{"formula": "tetragonal TiAl₃(101)/tetragonal K₂HgO₂(001) interface", "xc": "ML-r²SCAN+rVV10", "remark": "this method failed a lab check", "work of separation [J/m²]": 2.08}
{"formula": "W₃Au electrode on ZrO₂", "xc": "ML-r2SCAN", "remark": "a learned potential made the glass; this method failed a lab check", "effective work function [eV]": 4.24}
{"formula": "As1 B1 Ca1 O5", "sg": "P3₁, No. 144", "case": "neutral oxygen vacancy, O-rich", "xc": "ML-r2SCAN", "formation energy [eV]": 1.97}
{"formula": "Ba1 H1 Na1 O2", "sg": "P2₁, No. 4", "xc": "ML-HSE06", "predicted band gap [eV]": 4.68}